# Predictions of a model fitted to DFT for real and hypothetical materials (not first-principles results)

rhombohedral Ba₂NF(10-14)/hexagonal TaSi₂(0001) interface
functional: ML-r²SCAN+rVV10
remark: this method failed a lab check
ideal work of separation: 1.85 J m⁻²

I41md NbAs(001) on P63/mmc Na3As(10-10), fit 3
functional: ML-r²SCAN+rVV10
remark: this method failed a lab check
ideal work of separation: 1.24 J m⁻²